# Output of a DFT surrogate (not calculations)

ML-r²SCAN+U predicts that NiCo(MnO₃)₂ [P1] (T/K = 300) has a four phonon percent of heat carrying phonons scattering of 3.36. ML-DFT (r2SCAN) predicts that K₄Li₆Cu₅H₁₅ [P-1] (T/K = 300) has a four phonon percent of heat carrying phonons scattering of 14.0. ML-r²SCAN+U predicts that YMnTeO6 [P-31c] (at 300 K) has a four phonon percent of heat carrying phonons scattering of 2.83. ML-r²SCAN+rVV10 predicts that BaSb₂Se₄ [C2/m] (T/K = 300) has a four phonon percent of heat carrying phonons scattering of 10.0. ML-DFT (r2SCAN) gives YBiO4 [C2/c] (at 300 K) a four phonon percent of heat carrying phonons scattering of 6.1. ML-DFT (r2SCAN) predicts that KNa₁₁GdNbI₂O₁₇ [P4/nmm] (T/K = 300) has a four phonon percent of heat carrying phonons scattering of 14.8. ML-r²SCAN+rVV10 gives Mg₃Te₂Cl₂ [I2₁3] (T/K = 300) a four phonon percent of heat carrying phonons scattering of 10.7. ML-DFT (r2SCAN) predicts that BeIn₂SiO₆ [C2] (T/K = 300) has a four phonon percent of heat carrying phonons scattering of 4.83. ML-r²SCAN+rVV10 gives RbFe₂Se₃ [Cmcm] (T/K = 300) a four phonon percent of heat carrying phonons scattering of 23.0. ML-DFT (r2SCAN) predicts that CaBi₂SnO₆ [R3] (T/K = 300) has a four phonon percent of heat carrying phonons scattering of 15.9. ML-r²SCAN+rVV10 predicts that Zn₃Si₂O₅(OH)₄ [P31m] (T/K = 300) has a four phonon percent of heat carrying phonons scattering of 17.9. ML-DFT (r2SCAN) predicts that Na₂HfO₃ (sodium hafnate) [C2/c] (T/K = 300) has a four phonon percent of heat carrying phonons scattering of 7.1. ML-DFT (r2SCAN) predicts that Ho₃PtO₆ [R-3] (T/K = 300) has a four phonon percent of heat carrying phonons scattering of 3.73. ML-DFT (r2SCAN) gives CdZn₄S₅ [I-4m2] (T/K = 300) a four phonon percent of heat carrying phonons scattering of 18.7. ML-DFT (r2SCAN) predicts that Sc₂Si₂O₇ (scandium disilicate) [Fmm2] (T/K = 300) has a four phonon percent of heat carrying phonons scattering of 10.0. ML-DFT (r2SCAN) predicts that Mg₃Si₂As₄ [C2/c] (T/K = 300) has a four phonon percent of heat carrying phonons scattering of 12.4.